Estimates, from a fitted model

# ML-estimated volume per atom [Å³ per atom]; ML-estimated modulus of rigidity [GPa]; ML-estimated Debye temperature [K]; ML-estimated bulk modulus K [GPa]
CsYP2O7 is 16.5 25.7 345 45
ErCr2B2 is 12.1 101 498 140
Ba2La2Cu2Ge2O11 is 13.5 57 388 110
C2S7Br6 is 27 4.76 142 9
GdRhO3 is 11.6 79 414 190
H9Ru3Br3Cl4O4 is 15.2 10.3 218 18
orthorhombic rubidium erbium silver oxide (RbEr2Ag3O5) (Cmcm, No. 63) is 16.3 32.6 258 90
ytterbium erbium sulfide (YbEr2S4) is 23 36.7 269 77
ordered Mg0.2Cd0.4Hg0.4Te is 33 13.7 149 38
SrMnV2Rb2S8 is 26 12.0 212 23
Fe3H24C6K12O4 (C2/c) is 13.7 10.2 300 21
Ce3Te3Cl2 is 30 24.3 201 50
Cu3H9C18S3Cl9O16 is 14.5 6.3 224 11
CoIF2O2 is 14.2 24.9 273 41
Rh2NCl3 is 18.6 22.7 228 38
K2NaPrC6N6 is 20 7.1 196 18
BaMg2As2 is 27 35.9 318 45
Cr2Co2O5Cl2 is 14.3 29.9 345 54
ytterbium germanide (YbGe) is 23 37.3 237 70
NaSe2NO4F2 is 14.9 11.2 233 20
Te3Pt2W3O22 is 12.4 63 392 90
calcium platinum germanide (Ca3Pt23Ge11) is 16.4 47.9 226 180
ErAl3O8 is 10.2 96 646 190
HfNiBr6 is 28 9.9 148 14
hafnium rubidium tin selenide (HfRb2SnSe4) is 31 14.6 165 26
CuFeC4S4N4 is 18.0 11.0 248 19
lithium strontium niobium oxide (Li2Sr2Nb3O10) is 12.5 66 477 110
Ag3AlP2 is 17.7 29.3 237 80
LaBiSe0.05S1.95O is 23 29.3 221 65
Cd4BiSbO is 23 17.6 148 51
Sc2MnSi2Rh5 is 14.7 87 380 190
FePbIO2 is 21 19.4 181 45